# Estimates from a network trained on simulations for real and hypothetical materials (not simulated directly)

According to ML-r2SCAN+rVV10 shifted to the HSE06 gap, Cd2ZnCl6 (Fddd, orthorhombic) has a refractive index at long wavelengths of 1.82.

At the ML-r2SCAN+U shifted to the HSE06 gap level, orthorhombic Ta2ZnO6 shows a refractive index at long wavelengths of 2.15.

At the ML-r2SCAN+rVV10 shifted to the HSE06 gap level, AlTeF (Pm, monoclinic) shows a refractive index at long wavelengths of 2.24.

At the ML-r2SCAN+U shifted to the HSE06 gap level, AgCaMgBiSi4O12 (C2) shows a refractive index at long wavelengths of 1.78.

At the ML-r2SCAN+U shifted to the HSE06 gap level, CoSiSO6 (P-31c) shows a refractive index at long wavelengths of 1.81.

According to ML-r2SCAN+U shifted to the HSE06 gap, Ba2CuCaFe2F14 (C2/m) has a refractive index at long wavelengths of 1.518.

According to ML-r2SCAN shifted to the HSE06 gap, ZnVO(PO4) (Pnma) has a refractive index at long wavelengths of 1.80.

According to ML-r2SCAN+rVV10 shifted to the HSE06 gap, As2H16C19N2O2 (P21/m) has a refractive index at long wavelengths of 1.87.

At the ML-r2SCAN+rVV10 shifted to the HSE06 gap level, MgCd2S3 (Imm2) shows a refractive index at long wavelengths of 2.18.

At the ML-r2SCAN+rVV10 shifted to the HSE06 gap level, La3BiTe6 (Pnnm) shows a refractive index at long wavelengths of 3.57.

According to ML-r2SCAN+rVV10 shifted to the HSE06 gap, Cd2Sr2As2S (R-3m, rhombohedral) has a refractive index at long wavelengths of 2.88.

At the ML-r2SCAN+rVV10 shifted to the HSE06 gap level, HgMg2Se3 (Cmc2_1, orthorhombic) shows a refractive index at long wavelengths of 2.34.

According to ML-r2SCAN shifted to the HSE06 gap, Ni2Fr3F9 (P-3m1, trigonal) has a refractive index at long wavelengths of 1.63.

At the ML-r2SCAN+rVV10 shifted to the HSE06 gap level, CsRbCa2As2 (P4mm) shows a refractive index at long wavelengths of 2.38.

At the ML-r2SCAN shifted to the HSE06 gap + spin-orbit coupling level, Mg2SiNi2GeO8 (P-1) shows a refractive index at long wavelengths of 1.80.

According to ML-r2SCAN shifted to the HSE06 gap, CoGe3ON3 (C2/c, monoclinic) has a refractive index at long wavelengths of 2.46.